Estimated by a model fitted to DFT

* V(110) in contact with Li2O(110) (antifluorite type): ML-estimated r2SCAN+rVV10 (remark: this method failed a lab check: a work of adhesion's change between two substrates) work of separation 1.59 J/m²
* I4/m Hf5Te4(100) grown on Fm-3m Ni(110): ML-estimated r2SCAN+rVV10 work of separation 2.96 J/m²